Rough figures, taken from calculations and perturbed at random.

Based on approximate hybrid DFT (HSE06), the band offset shift (Al$_{0.25}$Ga$_{0.75}$As − GaAs) for a substitutional Sc impurity (Al or Ga site) at the Al$_{0.25}$Ga$_{0.75}$As/GaAs(001) interface (1.56×10¹⁴ per cm²) is estimated at 0.01 eV.
System: N on O's site next to interstitial F in bixbyite In2O3 (Ia-3) (remark: N_O–F_i(0) can rearrange into a lower defect; the host may rearrange around N_O–F_i(0); N_O–F_i can rearrange into a lower defect; F_i can rearrange into a lower defect); functional: approximate hybrid DFT (HSE06); E$_{b}$ (neutral pair from neutral constituents, > 0 is attractive): 0.99 eV.
[approximate DFT (r2SCAN)] The acceptor ionization energy (1−/0) for Cu on Ga's site next to interstitial H in zinc-blende GaAs (F-43m) is about 0.2 eV.
As for interfacial H_i in Si$_{0.75}$Ge$_{0.25}$/Si(001) (0.84×10¹⁴ per cm²) (remark: the alloy is an ordered stand-in), the energy of segregation to the interface from within Si$_{0.75}$Ge$_{0.25}$ with approximate DFT (r2SCAN) comes out at 0.01 eV.
In the approximate hybrid DFT (HSE06) description of N incorporated on the O sublattice paired with Sn incorporated on the In sublattice in monoclinic IGZO (P2/m, an ordered alloy), the E$_{b}$ (neutral pair from neutral constituents, > 0 is attractive) is about 1.2 eV.
The entry for a substitutional Sb impurity (As or P site) at the In$_{0.5}$Ga$_{0.5}$As/InP(001) interface (1.43×10¹⁴ per cm²) records the approximate DFT (r2SCAN) energy of segregation to the interface from within In$_{0.5}$Ga$_{0.5}$As as 0.05 eV.
Checked the approximate r²SCAN+rVV10 with HSE06 band edges electron barrier from arsenene into In$_{2}$Se$_{3}$-tet for 1L-In2Se3-tet/1L-arsenene and got about -0.3 eV.
The table lists the approximate hybrid DFT (HSE06) E$_{b}$ (Fermi energy at the conduction band edge, > 0 is attractive) for Sr on La's site next to Sr on La's site in rhombohedral LaAlO3 (R-3c) as about 0.01 eV.
